Estimates, from a fitted model

Columns: ML-estimated lattice thermal conductivity [W/(m K)]; ML-estimated bulk modulus [GPa]; ML-estimated melting point [K]; ML-estimated room-temperature thermal conductivity [W/m·K]; ML-estimated enthalpy of formation from the elements [eV/atom]
Y-Co-In compound Y2Co2In, 4.62 82 1287 5.1 -0.36
strontium iron iridium phosphide (SrFe1.7Ir0.3P2), 5.8 85 1657 3.51 -0.9
silver indium zinc selenide (Ag0.84InZn0.16Se2), 0.54 46.0 1142 0.83 -0.49
CsZnAs (F-43m), 1.90 31.7 1166 2.03 -0.54
europium silicide (EuSi), 4.06 54 1597 4.69 -0.72
RuN0.6O1.4, 19.9 208 1327 14.1 -0.71
Ce0.91Fe4Sb3.1122Se8.8578, 1.50 48.0 1171 1.59 -0.56
Ni0.2Rh3.8Sb12.07Sr0.94, 1.85 93 1259 1.89 -0.41
Lu-Sn-Pt compound LuSnPt, 4.05 128 1956 18.8 -1.1
Dy-Ga-Ag compound DyGaAg, 3.51 86 1384 16.3 -0.54
GaSb0.16P0.84, 25.5 81 1430 16.6 -0.44
Cs2Te2As, 0.389 12.8 877 0.55 -0.9
GeBi2.85Al0.15SbTe7, 0.50 36.7 803 0.67 -0.21
Ag5Sc3Se6S, 0.63 62 1333 0.52 -1.0
lanthanum iron osmium antimonide (La0.89Fe3.4Os0.6Sb12.02), 1.43 94 1235 1.62 -0.22
Yb-In-Pb compound YbInPb, 1.78 43.1 1038 14.6 -0.49